Rough figures, taken from calculations and perturbed at random.

Method: approximate r2SCAN+rVV10 with HSE06 band edges; property: conduction band discontinuity ΔEc (positive if higher in the top layer); structure: the 2D heterostructure ZrSeS/SnS2; value: -0.29 eV.
The approximate r2SCAN+rVV10 with HSE06 band edges value of the valence band discontinuity ΔEv (positive if higher in the film) for pyrochlore Gd2Ti2O7(100) on an orthorhombic CaSO4(010) substrate (remark: 4f levels left out) is about 1.98 eV.
Within the approximate r2SCAN approximation, the energy at the Si site in bulk Si0.5Ge0.5 relative to the main interface site for P in place of Ge or Si at the interface of Si0.5Ge0.5 on Ge(001) (1.55×10¹⁴ per cm²) (remark: the alloy is an ordered stand-in) takes the value 0.1 eV.
Evaluating the segregation free energy at grain boundaries (ΔF_seg) for In dissolved in Ru at 400 K with approximate r2SCAN gives about -0.73 eV.
Checked the approximate HSE06 association energy for neutral defects (positive = bound) for S on C's site next to interstitial H in C (Fd-3m) and got about 2.60 eV.
Going by approximate r2SCAN, the E(solute at interface) − E(solute in bulk Si0.5Ge0.5) for the Si0.5Ge0.5/Si(110) heterojunction with S on an interfacial Ge or Si site (1.19×10¹⁴ atoms/cm²) (remark: the alloy is an ordered stand-in) should be about 0.0 eV.
The entry for the Si/amorphous Ti0.50Si0.50 interface (sample 19) with In in place of Si at site 4 of layer 2 (neighboring atoms: 1 Ti and 4 Si) records the approximate r2SCAN (VASP, relaxed, spin orbit: False) change in n-type Schottky barrier height as about 0.23 eV.
For I dissolved in Co at 750 K, the segregation energy at the most favorable site at the approximate r2SCAN level of theory is about -1.33 eV.
Next is a vacancy of Mg next to interstitial H in MgO (Fm-3m), where approximate HSE06 puts the metastable ε(2-/3-) − Ev at about 5.6 eV.
The entry for a nearest-neighbor Zr_{Sc}–Al_{Sc} pair in C-type scandium(III) oxide records the approximate HSE06 Ec − ε(0/-) as about 0.7 eV.
The entry for a nearest-neighbor Sn_{Hf}–Sc_{Hf} pair in m-hafnium dioxide records the approximate HSE06 metastable ε(2+/+) − Ev as 0.5 eV.
Approximate r2SCAN energy barrier for three-dimensional migration for In migration by the interstitial mechanism in Ge (Fd-3m, diamond-cubic, charge +1): 1.3 eV.
For R-3m Bi2Se3(0001) on R-3m Bi2Te2Se(0001), we find the approximate r2SCAN+rVV10 with HSE06 band edges valence band discontinuity ΔEv (positive if higher in the film) to be -0.37 eV.
